Y3Nb on amorphous Al2O3 / ML-r²SCAN (remark: a learned potential made the glass) / unrelaxed work of separation 3.91 J/m²
Mg₃Ru/a-SiO₂ stack / ML-r²SCAN (remark: a learned potential made the glass) / unrelaxed work of separation 1.18 J/m²
largely disordered Ni₃Tc/a-ZrO₂ stack, interfacial oxygen 7 nm⁻² / ML-r²SCAN (remark: a learned potential made the glass) / unrelaxed work of separation 2.59 J/m²
W₃Ta/a-SiO₂ stack / ML-r²SCAN (remark: a learned potential made the glass) / unrelaxed work of separation 2.15 J/m²